Rough figures, taken from calculations and perturbed at random.

For the C-C pair (CO–CO) in monoclinic zirconium oxide (P2$_{1}$/c) (remark: a level of C_O–C_O may be missing), the binding energy (positive if they attract) (C_O(-2) + C_O(-2) → C_O–C_O(-4)) at the approximate PBE0 level of theory is about -0.5 eV.
[approximate hybrid DFT (HSE06)] The binding energy (positive if they attract) (Fermi level at mid-gap) for the H-F pair (H$_\text{i}$–F$_\text{i}$) in zinc-blende SiGe (chemically ordered alloy) (remark: F_i can rearrange into a lower defect) is about 0.73 eV.
Applied to the Zr-Nb pair (ZrHf–NbHf) in monoclinic hafnium dioxide, approximate hybrid DFT (HSE06) gives the binding energy (positive if they attract) (Nb_Hf(+1) + Zr_Hf(0) → Nb_Hf–Zr_Hf(+1)) as about 0.11 eV.
As for Ge on Si's site next to interstitial Ni in diamond cubic Si (Fd-3m) (remark: Ge_Si–Ni_i(+1) is lower with its parts further apart), the binding energy (positive if they attract) (Fermi level at the valence band's top) with approximate hybrid DFT (HSE06) comes out at -0.14 eV.
The table lists the approximate PBE0 binding energy (positive if they attract) (C_O(+6) + Ga_Zr(-1) → C_O–Ga_Zr(+5)) for the Ga-C pair (GaZr–CO) in baddeleyite (zirconium oxide) (remark: the host may rearrange around C_O–Ga_Zr(+5); C_O–Ga_Zr(+5) may not be converged; C_O(+6) may not be converged) as 2.43 eV.
Estimated binding energy (positive if they attract) (Fermi level at the conduction band's bottom) for the Mg-Be pair (MgSi–BeSi) in 4H-silicon carbide (P6$_{3}$mc) (remark: Be_Si–Mg_Si(-4) may not be converged) (approximate hybrid DFT (HSE06)): -1.86 eV.
The approximate hybrid DFT (HSE06) functional places the binding energy (positive if they attract) (C_B(+1) + O_N(+1) → C_B–O_N(+2)) for C on B's site next to O on N's site in h-BN (P63/mmc) at -2.30 eV.
Note that the approximate DFT (r2SCAN) binding energy (positive if they attract) (Si_Sb(-1) + v_Sb(+1) → Si_Sb–v_Sb(0)) for the vacancy-Si pair (VSb–SiSb) in zinc-blende gallium antimonide (remark: Si_Sb–v_Sb can rearrange into a lower defect; v_Sb can rearrange into a lower defect) is about 0.32 eV.
Method: approximate DFT (r2SCAN); property: binding energy (positive if they attract) (F_O(+1) + Li_Ga(-1) → F_O–Li_Ga(0)); structure: F on O's site next to Li on Ga's site in beta-Ga2O3 (C2/m); value: 1.18 eV.
Method: approximate hybrid DFT (HSE06); property: binding energy (positive if they attract) (Fermi level at mid-gap); structure: the Ti-Cl pair (TiSi–ClC) in 4H-silicon carbide (P6$_{3}$mc); value: 0.7 eV.
For the binding energy (positive if they attract) (S_N(0) + Sc_Al(0) → S_N–Sc_Al(0)) of S on N's site next to Sc on Al's site in wurtzite AlN (P63mc), approximate hybrid DFT (HSE06) yields 0.27 eV.
For the binding energy (positive if they attract) (In_Hf(-1) + Si_Hf(+1) → In_Hf–Si_Hf(0)) for the Si-In pair (SiHf–InHf) in monoclinic hafnium dioxide, the approximate DFT (r2SCAN) value is 0.39 eV.
Within approximate PBE0, the binding energy (positive if they attract) (N_O(+3) + Na_Mg(0) → N_O–Na_Mg(+3)) for the Na-N pair (NaMg–NO) in B1 magnesia comes to about 2.4 eV.
The binding energy (positive if they attract) (Fermi level at the conduction band's bottom) obtained with approximate hybrid DFT (HSE06) for the Re-N pair (ReMo–NS) in 2H-molybdenum(IV) sulfide (P6$_{3}$/mmc) (remark: the donor level of Re_Mo is probably too deep) is about 0.21 eV.
